Estimated by a model fitted to DFT

Formula  Method  Separation work [J/m2]
CuAl2(101) grown on NiB(110)  surrogate r²SCAN+rVV10  3.38
TiO2(110) [P4_2/mnm] grown on MgH2(100)  surrogate r²SCAN+rVV10  1.01